Calculated results with some random noise added

At the approximate HSE06 hybrid DFT level, Sn replacing Ga paired with Li replacing Ga (SnGa–LiGa) in gallium mononitride shows a (-1/0) thermodynamic transition level above the valence band edge of 0.25 eV. According to approximate HSE06 hybrid DFT, a C vacancy paired with N replacing C (VC–NC) in 3C-carborundum has a (0/+1) thermodynamic transition level above the valence band edge of 1.84 eV. According to approximate HSE06 hybrid DFT, a molybdenum divacancy (VMo–VMo) in 2H-molybdenum(IV) sulfide [P6₃/mmc, #194] (remark: v_Mo–v_Mo can rearrange into a lower defect) has an Eb (energy cost of separating the pair) for Fermi energy at mid-gap of 2.51 eV. According to approximate r2SCAN meta-GGA, Ag diffusing interstitially in elemental silicon (q = +1) has an Em (3D) of 0.35 eV. According to approximate HSE06 hybrid DFT, C on O's site next to Sc on Zr's site in monoclinic ZrO2 [P21/c] (remark: C_O(+6) may not be converged; the host may rearrange around Sc_Zr(+1)) has an Eb (energy cost of separating the pair) for Fermi level at the host's own trapped hole's level of 1.03 eV. According to approximate HSE06 hybrid DFT, Bi on Ge's site next to In on Ge's site in diamond-cubic Ge [Fd-3m] has an Eb (energy cost of separating the pair) for (Bi_{Ge}-In_{Ge})[0] formed from Bi_{Ge}[+1] + In_{Ge}[-1] of 0.39 eV. According to approximate r2SCAN meta-GGA, As migration by the interstitial mechanism in Al2O3 [R-3c] (corundum, charge -1) has an Em (3D) of 0.93 eV. According to approximate r2SCAN meta-GGA, Ag migration by the interstitial mechanism in GeO2 [P42/mnm] (rutile, charge +2, unpaired electrons: 1) has a migration barrier along [0 0 1] of 0.12 eV. According to approximate r2SCAN meta-GGA, S migration by the interstitial mechanism in HfZrO4 [Pc] (ordered ferroelectric, charge +2) has a migration barrier along [1 0 0] of 1.55 eV. At the approximate HSE06 hybrid DFT level, interstitial Li paired with Mg replacing Hf (Liᵢ–Mg_{Hf}) in monoclinic hafnium dioxide [P2₁/c, #14] (remark: the host may rearrange around Mg_Hf–Li_i(+1)) shows a (-1/+1) thermodynamic transition level above the valence band edge of 1.5 eV. At the approximate HSE06 hybrid DFT level, In on Ga's site next to Ti on Ga's site in β-Ga2O3 [C2/m] shows a (0/+1) thermodynamic transition level above the valence band edge of 3.47 eV. According to approximate HSE06 hybrid DFT, interstitial H paired with a Si vacancy (Hᵢ–V_{Si}) in zinc-blende Si₀.₅Ge₀.₅ (atomically ordered alloy) has a (-3/-2) thermodynamic transition level above the valence band edge of 0.82 eV.